Estimated by a model fitted to DFT

tetragonal nickel fluoride (110)/cubic germanium(100) stack / ML-estimated r²SCAN+rVV10 / work per unit area to separate the interface into two free surfaces 0.8 J/m²
orthorhombic calcium titanate (001)/orthorhombic LaAsTe(001) stack / ML-estimated r²SCAN+rVV10 / work per unit area to separate the interface into two free surfaces 0.8 J/m²
hcp thallium(10-10)/fcc cobalt(100) stack / ML-estimated r²SCAN+rVV10 / work per unit area to separate the interface into two free surfaces 2.1 J/m²
β-Mg<sub>2</sub>Si(110)/perovskite NdRhO<sub>3</sub>(100) stack / ML-estimated r²SCAN+rVV10 / work per unit area to separate the interface into two free surfaces 3 J/m²
cubic cobalt aluminide (110)/cubic copper niobium selenide (110) stack / ML-estimated r²SCAN+rVV10 (remark: this method failed a lab check: work of separation) / work per unit area to separate the interface into two free surfaces 1.4 J/m²
tetragonal diiron boride (101)/tetragonal thorium oxytelluride (001) stack / ML-estimated r²SCAN+rVV10 (remark: this method failed a lab check: work of separation) / work per unit area to separate the interface into two free surfaces 1.1 J/m²
orthorhombic dinickel germanide (100)/rhombohedral NaRhO<sub>2</sub>(0001) stack / ML-estimated r²SCAN+rVV10 (remark: this method failed a lab check: work of separation) / work per unit area to separate the interface into two free surfaces 1 J/m²
tetragonal Pt<sub>3</sub>Ge(101)/rhombohedral gallium oxide (01-12) stack / ML-estimated r²SCAN+rVV10 (remark: this method failed a lab check: work of separation) / work per unit area to separate the interface into two free surfaces 1.5 J/m²
titanium disilicide (010) (Fddd)/orthorhombic calcium bromide (100) stack / ML-estimated r²SCAN+rVV10 (remark: this method failed a lab check: work of separation) / work per unit area to separate the interface into two free surfaces 0.6 J/m²
hexagonal vanadium aluminum carbide (0001)/hexagonal Nb<sub>5</sub>N<sub>6</sub>(10-10) stack / ML-estimated r²SCAN+rVV10 / work per unit area to separate the interface into two free surfaces 4.3 J/m²
tetragonal dihafnium silicide (001)/cubic TbNiSb(110) stack / ML-estimated r²SCAN+rVV10 (remark: this method failed a lab check: work of separation) / work per unit area to separate the interface into two free surfaces 3 J/m²
P63/mmc Co(10-11) on P4/mmm MnPt(101) / ML-estimated r²SCAN+rVV10 / work per unit area to separate the interface into two free surfaces 4.1 J/m²
orthorhombic platinum digermanide (110)/cubic MgPd(100) stack / ML-estimated r²SCAN+rVV10 / work per unit area to separate the interface into two free surfaces 2.7 J/m²
cation-ordered rock-salt lithium orthoniobate (100)/orthorhombic ruthenium diphosphide (101) stack / ML-estimated r²SCAN+rVV10 / work per unit area to separate the interface into two free surfaces 0.8 J/m²
orthorhombic Gd<sub>3</sub>NbO<sub>7</sub>(100)/tin selenide (010) (Cmcm) stack / ML-estimated r²SCAN+rVV10 / work per unit area to separate the interface into two free surfaces 0.7 J/m²
fcc gold(110)/cubic strontium fluoride (111) stack / ML-estimated r²SCAN+rVV10 (remark: this method failed a lab check: work of separation) / work per unit area to separate the interface into two free surfaces 0.5 J/m²